Estimates for ideal, clean interfaces

P-62m CaAgAs(10-10) covered by C2/c SrSiO3(10-1)
functional: ML-predicted r2SCAN+rVV10
separation work: 0.89 J/m²